Rough figures, taken from calculations and perturbed at random.

In the case of the LaGa0.5Lu0.5O3–AgNbO3 heterointerface, pseudomorphic on GdScO3(001) (remark: this method failed a lab check: barrier for electrons), the conduction-band edge of AgNbO3 above that of LaGa0.5Lu0.5O3 from approximate dielectric-dependent hybrid + spin-orbit coupling is -3.7 eV.
At the approximate HSE06 + spin-orbit coupling level, the conduction-band edge of In0.4375Al0.25Ga0.3125P0.5625Sb0.4375 above that of InAs0.3125P0.6875 for the InAsP (P fraction 0.6875)–In0.4375Al0.25Ga0.3125P0.5625Sb0.4375 heterointerface, pseudomorphic on InAs0.3125P0.6875(001) is 0.5 eV.
The short answer is that the approximate HSE06 + spin-orbit coupling conduction-band edge of Ge above that of Si0.1875Ge0.8125 for the SiGe (Ge fraction 0.8125)–Ge heterointerface, pseudomorphic on Si0.5Ge0.5(001) is -0.1 eV.
Property: conduction-band edge of Zn0.5625Mg0.4375Se0.125Te0.875 above that of Hg0.3125Zn0.6875Te; system: the HgZnTe (Hg fraction 0.3125)–Zn0.5625Mg0.4375Se0.125Te0.875 heterointerface, pseudomorphic on GaSb(001); approximate HSE06 + spin-orbit coupling value: 0.65 eV.
The predicted conduction-band edge of Al0.6875Ga0.3125Sb above that of AlAs0.0625Sb0.9375 for the AlAsSb (Sb fraction 0.9375)–AlGaSb (Al fraction 0.6875) heterointerface, pseudomorphic on AlAs0.0625Sb0.9375(001), using approximate HSE06 + spin-orbit coupling, is 0.07 eV.
Applied to the SiGe (Ge fraction 0.71875)–SiGe (Ge fraction 0.5) heterointerface, pseudomorphic on Si0.5Ge0.5(001), approximate HSE06 + spin-orbit coupling gives the conduction-band edge of Si0.5Ge0.5 above that of Si0.28125Ge0.71875 as about -0.16 eV.
Note on the Ge–ZnSTe (Te fraction 0.25) heterointerface, pseudomorphic on GaAs(110) (remark: this method failed a lab check: barrier for electrons): conduction-band edge of ZnS0.75Te0.25 above that of Ge with approximate HSE06 + spin-orbit coupling is 0.0 eV.
Note on AgTa0.75Nb0.25O3/Sr0.5Ca0.5Hf0.25Sn0.75O3 on SrTiO3(001) (remark: this method failed a lab check: barrier for electrons): conduction-band edge of Sr0.5Ca0.5Hf0.25Sn0.75O3 above that of AgTa0.75Nb0.25O3 with approximate dielectric-dependent hybrid + spin-orbit coupling is 1.66 eV.
For the conduction-band edge of Al0.4375Ga0.5625P above that of Al0.5625Ga0.4375As0.125P0.875 of the Al0.5625Ga0.4375As0.125P0.875–AlGaP (Al fraction 0.4375) heterointerface, pseudomorphic on GaP(001), approximate HSE06 + spin-orbit coupling yields about 0.09 eV.
For a system consisting of the β-(In0.125Ga0.875)2O3–β-(In0.25Ga0.75)2O3 heterointerface, pseudomorphic on β-In0.5Ga1.5O3(010), the approximate dielectric-dependent hybrid + spin-orbit coupling conduction-band edge of β-In0.5Ga1.5O3 above that of β-In0.25Ga1.75O3 is -0.14 eV.
At the approximate HSE06 + spin-orbit coupling level, the conduction-band edge of ZnSe above that of GaAs for GaAs/ZnSe on Ge(110) (remark: this method failed a lab check: barrier for electrons) is about -0.1 eV.
